# Approximate values from a learned model for materials that may not exist (not first-principles results)

| Formula | Symmetry | Functional | K<sub>0</sub> [GPa] |
|---|---|---|---|
| CaAu4Sc8Si | P4mm | ML-r2SCAN | 79 |
| SnTe2As2S2 | Pna21 | ML-r2SCAN+rVV10 | 20 |
| Ge<sub>2</sub>SeO<sub>3</sub> | Pmn2<sub>1</sub>, No. 31 | ML-r2SCAN+rVV10 | 44 |
| Sc<sub>6</sub>GeS<sub>5</sub> | P-62m, No. 189 | ML-r2SCAN | 98 |
| Ho<sub>4</sub>AsPTe<sub>2</sub> | P2/m, No. 10 | ML-r2SCAN | 78 |
| Bi2AsSe3 | P-3m1 | ML-r2SCAN | 26 |
| MoZnSr<sub>2</sub>O<sub>6</sub> | R-3m, No. 166 | ML-r2SCAN | 135 |
| Th<sub>2</sub>Se<sub>5</sub> | Pbcn, No. 60 | ML-r2SCAN+rVV10 | 88 |
| La<sub>12</sub>Al<sub>9</sub>In<sub>9</sub>Si<sub>2</sub>Ni | Cmce, No. 64 | ML-r2SCAN | 60 |
| VSn<sub>2</sub>B<sub>2</sub>P<sub>4</sub>Ir<sub>20</sub> | Amm2, No. 38 | ML-r2SCAN | 290 |
| Sc2ZnSe | Cmcm | ML-r2SCAN | 83 |
| W<sub>4</sub>VO<sub>12</sub> | Immm, No. 71 | ML-r2SCAN | 225 |
| TaInCu<sub>2</sub>Te<sub>4</sub> | P-42m, No. 111 | ML-r2SCAN+rVV10 | 29 |
| NaLaO2 | I41/amd | ML-r2SCAN | 81 |
| La2Al2Cu3 | Pnnm | ML-r2SCAN | 73 |
| AlZnGaCo3B2 | Cmm2 | ML-r2SCAN | 183 |
| Rh<sub>3</sub>Ni<sub>3</sub>Mg<sub>4</sub>Sr<sub>2</sub> | P6/mmm, No. 191 | ML-r2SCAN | 81 |
| Bi<sub>2</sub>Ti<sub>4</sub>Zr<sub>2</sub>Y | Cmm2, No. 35 | ML-r2SCAN | 90 |
| Ba3Tl6Zn2Pd8 | I41md | ML-r2SCAN | 67 |
| Ni7Ba2O9 | Pmma | ML-r2SCAN | 131 |
| TiB<sub>3</sub>O<sub>6</sub> | P6<sub>3</sub>/m, No. 176 | ML-r2SCAN | 35 |
| ScIrPt | C2/m, No. 12 | ML-r2SCAN | 209 |
| MgY<sub>2</sub>Te<sub>4</sub> | Pnma, No. 62 | ML-r2SCAN | 40 |
| Ba2Mg8In8Ni | R3m | ML-r2SCAN | 42 |